ML estimates for possibly hypothetical materials:

monoclinic silver gallium cadmium oxide Ag3GaCd2O6 (C2/m, #12), Ag_Cd + Cd_Ag antisite pair, charge: 0 / ML-DFT-r2SCAN / total energy change on exchanging the positions of two nearby atoms: 0.80 eV
orthorhombic radium hafnium fluoride RaHfF6 (Cmme, #67), point defect F_i / ML-r²SCAN with HSE06 band edges (remark: further charges may be stable) / (0/−1) defect level above the top of the valence band: 2.37 eV
monoclinic Al15SbC8S4O4 (C2, #5) / ML-DFT-r2SCAN / effective mass of electrons: 0.61 m0
tetragonal Si2ON2 (I4/mmm, #139), neutral point defect V_N, N-rich conditions / ML-DFT-r2SCAN / defect formation enthalpy ΔHf: 6.13 eV
Zr (P63/mmc), dilute B solute / ML-DFT-r2SCAN / solution energy E_sol (elemental solute reference): 0.12 eV
orthorhombic strontium gold tin selenide SrAu2SnSe4 (C2221, #20), 300 K / ML-DFT-r2SCAN / isotopically pure lattice thermal conductivity: 0.69 W/m·K
single-layer HfS2 contacted by Hf(0001) / ML-r²SCAN+rVV10 with HSE06 band edges (remark: this method failed a lab check) / n-SBH: 0.43 eV
InP1−xSbx (x = 0.3125)–In0.5Al0.375Ga0.125As0.75Sb0.25 heterointerface grown on GaAs0.375Sb0.625(001) / ML-HSE06 with spin–orbit coupling (remark: this method failed a lab check) / VBM of the first layer relative to the second layer: 0.16 eV
orthorhombic iridium zirconium antimonide Ir2ZrSb (Ama2, #40) / ML-DFT-r2SCAN / shear modulus: 68 GPa
NiPdTe3 (Cmc21), (100) surface / ML-DFT-PBEsol / electron work function: 4.83 eV
trigonal potassium gadolinium molybdenum oxide KGdMo2O8 (P-3m1, #164) / ML-DFT-r2SCAN / static relative permittivity: 7.6
rhombohedral Sr-Au-In compound Sr3Au2In7 (R-3m, #166) / ML-DFT-r2SCAN / shear modulus: 23.1 GPa